Estimated by a model fitted to DFT

compound, functional, remark, work of separation [J/m²]
Fm-3m ZrO2(110) on I-42d AgGaTe2(110), ML-estimated r2SCAN+rVV10, -, 0.81
film of Ni (111) on OsO2 (101), ML-estimated r2SCAN+rVV10, "this method has passed no lab check, and failed one on pairs that react", 2.75
Pnnm OsAs2 (010) with an Ibam Ti6Ge5 (110) overlayer, ML-estimated r2SCAN+rVV10, this method failed a lab check: work of separation, 2.54
film of Tl (0001) on LiYF4 (101), ML-estimated r2SCAN+rVV10, this method failed a lab check: a work of adhesion's change between two substrates, 0.32
Cmcm FeAl6(001) on P63mc CdSe(10-10), ML-estimated r2SCAN+rVV10, this method failed a lab check: work of separation, 1.07
P4/nmm CaHCl(001) on R-3 La4Ti3O12(10-14), ML-estimated r2SCAN+rVV10, -, 0.61
P2_1/m MoTe2 (001) with a Fm-3m Ir2P (110) overlayer, ML-estimated r2SCAN+rVV10, -, 1.24
I222 Ag2BaSnSe4 (001) with a C2/c GdNbO4 (010) overlayer, ML-estimated r2SCAN+rVV10, -, 0.55